Machine-learning estimates, not calculations

## RuP2(001) (Pnnm) on top of In4Sn3O12(001) (P-1)
ML-r2SCAN+rVV10 results
ideal work of separation: 1.92 J/m^2

## Ni3N(0001) (P6322) on top of TiS2(0001) (P-3m1)
ML-r2SCAN+rVV10 results
remark: this method failed a lab check: work of separation
ideal work of separation: 2.08 J/m^2

## Ti(10-11) (P63/mmc) on top of Bi(0001) (R-3m)
ML-r2SCAN+rVV10 results
ideal work of separation: 2.06 J/m^2

## FeCo(110) (Pm-3m) on top of MnF2(110) (P42/mnm)
ML-r2SCAN+rVV10 results
remark: this method failed a lab check: work of separation
ideal work of separation: 0.87 J/m^2

## YB6(110) (Pm-3m) on top of Zr3Te(110) (I-4)
ML-r2SCAN+rVV10 results
ideal work of separation: 4.84 J/m^2

## Fd-3m PrPt2(100) on Pm-3m TbMg(110)
ML-r2SCAN+rVV10 results
ideal work of separation: 2.82 J/m^2

## BaZrN2(001) (P4/nmm) on top of As2Se3(010) (P21/c)
ML-r2SCAN+rVV10 results
ideal work of separation: 0.58 J/m^2

## Y3Ge5(011) (Fdd2) on top of LaSF(001) (P4/nmm)
ML-r2SCAN+rVV10 results
remark: this method failed a lab check: work of separation
ideal work of separation: 1.04 J/m^2

## interface between Be(0001) and fluorite-type CaF2(110)
ML-r2SCAN+rVV10 results
remark: this method failed a lab check: a work of adhesion's change between two substrates
ideal work of separation: 0.35 J/m^2

## Pm-3m BaMoO3(110) on Pnma Sb2S3(100)
ML-r2SCAN+rVV10 results
remark: this method failed a lab check: work of separation
ideal work of separation: 0.88 J/m^2

## Ag(111) (Fm-3m) on top of SnTe(100) (Fm-3m)
ML-r2SCAN+rVV10 results
remark: this method failed a lab check: work of separation
ideal work of separation: 1.07 J/m^2

## Ru7B3(0001) (P63mc) on top of SnSb2Te4(0001) (R-3m)
ML-r2SCAN+rVV10 results
remark: this method failed a lab check: work of separation
ideal work of separation: 2.77 J/m^2

## YPt3(100) (Pm-3m) on top of NdSb(100) (Fm-3m)
ML-r2SCAN+rVV10 results
ideal work of separation: 2.73 J/m^2

## Im-3m Ta(100) on C2/m Hf2Te(001)
ML-r2SCAN+rVV10 results
ideal work of separation: 2.19 J/m^2

## CoSi2(111) (Fm-3m) on top of PbI2(0001) (P63mc)
ML-r2SCAN+rVV10 results
remark: this method failed a lab check: work of separation
ideal work of separation: 0.35 J/m^2

## interface between W(110) and TiSi2(010) (C54 type)
ML-r2SCAN+rVV10 results
remark: this method has passed no lab check, and failed one on pairs that react
ideal work of separation: 4.41 J/m^2

## Ir(110) (Fm-3m) on top of CsPbBr3(010) (Pnma)
ML-r2SCAN+rVV10 results
remark: this method failed a lab check: work of separation
ideal work of separation: 1.72 J/m^2

## TaB2(10-11) (P6/mmm) on top of InN(11-20) (P63mc)
ML-r2SCAN+rVV10 results
remark: this method failed a lab check: work of separation
ideal work of separation: 1.78 J/m^2

## CoF2(110) (P42/mnm) on top of GeO2(10-10) (P3121)
ML-r2SCAN+rVV10 results
ideal work of separation: 1.31 J/m^2

## Ta2AlC(0001) (P63/mmc) on top of Pd(110) (Fm-3m)
ML-r2SCAN+rVV10 results
ideal work of separation: 5.46 J/m^2

## NbB2(11-20) (P6/mmm) on top of TmIn3(111) (Pm-3m)
ML-r2SCAN+rVV10 results
ideal work of separation: 2.79 J/m^2

## Fe3Al2Si4(010) (Cmcm) on top of HfO2(100) (P42/nmc)
ML-r2SCAN+rVV10 results
remark: this method failed a lab check: work of separation
ideal work of separation: 2.58 J/m^2

## Pm-3m MgPd(111) on Pm-3m YMg(110)
ML-r2SCAN+rVV10 results
ideal work of separation: 2.85 J/m^2

## Be(0001) on TaSi2(0001) (C40 structure)
ML-r2SCAN+rVV10 results
remark: this method has passed no lab check, and failed one on pairs that react
ideal work of separation: 3.08 J/m^2